Surrogate-model predictions

We ran ML-estimated r2SCAN+rVV10 on cubic Th(111) on trigonal PtTe2(0001) and found that its work per unit area to separate the interface into two free surfaces is 1.77 J m⁻². When orthorhombic Ru2Si(010) on cubic SrN2O6(110) is calculated with ML-estimated r2SCAN+rVV10 (remark: this method failed a lab check: work of separation), the work per unit area to separate the interface into two free surfaces is 0.9 J m⁻². We ran ML-estimated r2SCAN+rVV10 on P63/mmc Be(0001) on R-3m Ti8C5(01-12) and found that its work per unit area to separate the interface into two free surfaces is 2.99 J m⁻². We ran ML-estimated r2SCAN+rVV10 on rhombohedral CdCl2(0001) on orthorhombic YAlO3(110) and found that its work per unit area to separate the interface into two free surfaces is 0.35 J m⁻². When orthorhombic SrSn(010) on cubic HfC(100) is calculated with ML-estimated r2SCAN+rVV10, the work per unit area to separate the interface into two free surfaces is 0.98 J m⁻². When Os(0001) on SrMoO4(112) (scheelite structure) is calculated with ML-estimated r2SCAN+rVV10 (remark: this method failed a lab check: a work of adhesion's change between two substrates), the reversible work per unit area to separate the interface into two free surfaces is 0.9 J m⁻². We ran ML-estimated r2SCAN+rVV10 on orthorhombic W2C(111) on tetragonal MnAl(201) and found that its work per unit area to separate the interface into two free surfaces is 3.98 J m⁻². When I4/mmm Bi2O2Te(103) on F-43m GaSb(110) is calculated with ML-estimated r2SCAN+rVV10, the work per unit area to separate the interface into two free surfaces is 0.67 J m⁻². We ran ML-estimated r2SCAN+rVV10 on Pm-3m CuAu3(110) on Pnma TiB(210) and found that its work per unit area to separate the interface into two free surfaces is 3.42 J m⁻². We ran ML-estimated r2SCAN+rVV10 on hexagonal SrPd5(0001) on orthorhombic GdGaO3(110) (remark: this method failed a lab check: work of separation) and found that its work per unit area to separate the interface into two free surfaces is 1.8 J m⁻². We ran ML-estimated r2SCAN+rVV10 on trigonal ZrS2(0001) on orthorhombic GeS(100) and found that its work per unit area to separate the interface into two free surfaces is 0.33 J m⁻². When cubic YPt2(100) on cubic ScSe(100) is calculated with ML-estimated r2SCAN+rVV10, the work per unit area to separate the interface into two free surfaces is 2.02 J m⁻². When cubic Pt(100) on rhombohedral Ca2AsI(10-14) is calculated with ML-estimated r2SCAN+rVV10 (remark: this method failed a lab check: work of separation), the work per unit area to separate the interface into two free surfaces is 2.21 J m⁻². We ran ML-estimated r2SCAN+rVV10 on the interface between Sn(100) and RhSi(110) (remark: this method has passed no lab check, and failed one on pairs that react) and found that its reversible work per unit area to separate the interface into two free surfaces is 1.52 J m⁻². We ran ML-estimated r2SCAN+rVV10 on trigonal Li2CeP2(0001) on orthorhombic Si2N2O(100) and found that its work per unit area to separate the interface into two free surfaces is 1.83 J m⁻². We ran ML-estimated r2SCAN+rVV10 on Pm-3m LuMg(111) on Pm-3m YPt3(111) and found that its work per unit area to separate the interface into two free surfaces is 3.84 J m⁻². We ran ML-estimated r2SCAN+rVV10 on tetragonal Zr2Si(101) on orthorhombic Ru5Si3(010) and found that its work per unit area to separate the interface into two free surfaces is 4.32 J m⁻². When Fd-3m YNi2(100) on Pnma Cr3C2(100) is calculated with ML-estimated r2SCAN+rVV10, the work per unit area to separate the interface into two free surfaces is 3.81 J m⁻². When orthorhombic Ca2GeO4(100) on triclinic HfZrO4(101) [baddeleyite (-101)] is calculated with ML-estimated r2SCAN+rVV10, the work per unit area to separate the interface into two free surfaces is 2.06 J m⁻². We ran ML-estimated r2SCAN+rVV10 on the interface between Fe(110) and TiAl-ended Ti3AlN(111) (remark: this method has passed no lab check, and failed one on pairs that react) and found that its reversible work per unit area to separate the interface into two free surfaces is 4.79 J m⁻². We ran ML-estimated r2SCAN+rVV10 on hexagonal AlTi4N3(0001) on cubic BaNbO3(100) and found that its work per unit area to separate the interface into two free surfaces is 2.85 J m⁻². When tetragonal CuAl2(110) on cubic Ti3AlN(100) is calculated with ML-estimated r2SCAN+rVV10, the work per unit area to separate the interface into two free surfaces is 2.64 J m⁻². We ran ML-estimated r2SCAN+rVV10 on orthorhombic ScSi(010) on hexagonal Os(10-10) and found that its work per unit area to separate the interface into two free surfaces is 3.8 J m⁻². When hexagonal C(0001) on cubic AlSb(110) is calculated with ML-estimated r2SCAN+rVV10 (remark: this method failed a lab check: work of separation), the work per unit area to separate the interface into two free surfaces is 0.22 J m⁻². When hexagonal Pd2Si(10-10) on orthorhombic Zr2Se(010) is calculated with ML-estimated r2SCAN+rVV10, the work per unit area to separate the interface into two free surfaces is 3.44 J m⁻². We ran ML-estimated r2SCAN+rVV10 on cubic TbTe(100) on orthorhombic CaTi2O4(021) and found that its work per unit area to separate the interface into two free surfaces is 1.68 J m⁻². We ran ML-estimated r2SCAN+rVV10 on orthorhombic CoB(110) on cubic VRh3(100) and found that its work per unit area to separate the interface into two free surfaces is 5.41 J m⁻². When the interface between Nb(110) and Si-ended Mo5Si3(110) is calculated with ML-estimated r2SCAN+rVV10 (remark: this method has passed no lab check, and failed one on pairs that react), the reversible work per unit area to separate the interface into two free surfaces is 4.24 J m⁻². When cubic Ba3SnO(110) on hexagonal Co(10-10) is calculated with ML-estimated r2SCAN+rVV10, the work per unit area to separate the interface into two free surfaces is 1.24 J m⁻². When hexagonal Ti2GaN(0001) on orthorhombic PdSi(111) is calculated with ML-estimated r2SCAN+rVV10, the work per unit area to separate the interface into two free surfaces is 4.4 J m⁻². We ran ML-estimated r2SCAN+rVV10 on monoclinic Ni3Sn4(001) on cubic SmRh(100) and found that its work per unit area to separate the interface into two free surfaces is 3.25 J m⁻². We ran ML-estimated r2SCAN+rVV10 on Fm-3m KI(100) on F-43m CdS(110) and found that its work per unit area to separate the interface into two free surfaces is 0.26 J m⁻².